Surrogate-model predictions

β-Ga2O3, C in an interstitial position next to S replacing O; ML-estimated HSE; binding energy (positive if they attract) (S_O(0) + C_i(+2) → S_O–C_i(+2)): -0.02 eV
wurtzite GaN (space group P63mc), interstitial F next to interstitial N; estimated HSE; binding energy (positive if they attract) (Fermi level at mid-gap): 1.08 eV
baddeleyite (ZrO2), K in an interstitial position next to C replacing O; estimated HSE; binding energy (positive if they attract) (between neutral defects): 2.63 eV
wurtzite ZnO, O vacancy next to C replacing O; ML-predicted HSE; binding energy (positive if they attract) (C_O(0) + v_O(0) → C_O–v_O(0)): 0.39 eV
monoclinic HfO2, Ca replacing Hf next to Ca replacing Hf; estimated HSE; binding energy (positive if they attract) (Ca_Hf(-2) + Ca_Hf(0) → Ca_Hf–Ca_Hf(-2)): 0.86 eV
alpha-quartz SiO2, native O interstitial next to P replacing O; ML-estimated HSE; binding energy (positive if they attract) (P_O(+2) + O_i(+1) → P_O–O_i(+3)): 5.05 eV
2H-MoS2 (space group P63/mmc), Cl on S's site next to Fe on Mo's site; ML-HSE; binding energy (positive if they attract) (Cl_S(+1) + Fe_Mo(0) → Cl_S–Fe_Mo(+1)): 0.11 eV
C (space group No. 227), Fe in an interstitial position next to a substitutional S dopant; ML-estimated HSE; binding energy (positive if they attract) (S_C(-1) + Fe_i(-1) → S_C–Fe_i(-2)): 2.82 eV